Surrogate-model predictions

Calculations on Ni migration by the interstitial mechanism in SiC [P63mc] (4H, charge +2) with ML-r2SCAN yield a kinetic barrier to long-range diffusion of 2.27 eV.